{"compound": "In4Na12K4GeTe12(110) surface", "space_group": "I23", "method": "ML-r²SCAN", "VBM depth below vacuum [eV]": 4.00}
{"compound": "Cs2LiIrF6", "space_group": "Fm-3m", "system": "(111) surface", "method": "ML-r²SCAN", "VBM depth below vacuum [eV]": 3.70}